Approximate values from a learned model for possibly hypothetical materials (not calculations):

## (001)-oriented RbSrI3 surface in Cmcm
ML-r2SCAN+rVV10 results
ionization potential: 6.34 eV

## amorphous Ge61Sc27Nb12 oxide
ML-r2SCAN+rVV10 results
remark: a learned potential made the glass
formation energy: -2.36 eV/atom

## Ir2P(100)/BAs(100) interface, fit 2
ML-r2SCAN+rVV10 with HSE06 band edges results
remark: this method failed a lab check
electron barrier: 1.40 eV

## I4/mcm SrS2(001) on Pnma YF3(101)
ML-r2SCAN+rVV10 results
remark: this method failed a lab check
work of separation: 0.63 J/m²

## Al2GeI8 in C2/m, chromium replacing aluminum (Cr_Al)
an ML model of the study of a defect (r2SCAN+rVV10, against HSE06's band edges, with one trapped carrier's self-interaction removed) results
remark: further charges may be stable
defect's formation energy in mid-gap, under the growth that favours it: 0.83 eV

## Ag3Pt deposited on HfO2, with 2 interfacial O atoms per nm²
ML-DFT (r2SCAN) results
remark: a learned potential made the glass; this method failed a lab check
effective work function: 5.22 eV

## CuAlS2 in I-42d, manganese replacing aluminum (Mn_Al)
an ML model of the study of a defect (r2SCAN+rVV10, against HSE06's band edges) results
remark: further charges may be stable
defect's formation energy in mid-gap, under the growth that favours it: -0.34 eV

## Pnma SrTa2O6(001) on I-42d AgAlSe2(103)
ML-r2SCAN+rVV10 results
remark: this method failed a lab check
work of separation: 0.97 J/m²

## non-crystalline Si0.44Al0.31Ti0.15B0.1Ox
ML-r2SCAN with HSE06's shift results
remark: a learned potential made the glass; this method failed a lab check
estimated Tauc gap: 4.52 eV

## YHf4Zr2In2Te12 in P1, migration of the tellurium vacancy, path: the easiest
ML-r2SCAN+rVV10 on a learned potential's paths results
migration barrier: 1.54 eV

## Na2O(111) covered by Pt(001)
ML-r2SCAN+rVV10 with HSE06 band edges results
electron barrier: 2.57 eV

## Mn2Cd2NO in R3m
ML-DFT (r2SCAN) results
plasma frequency: 3.35 eV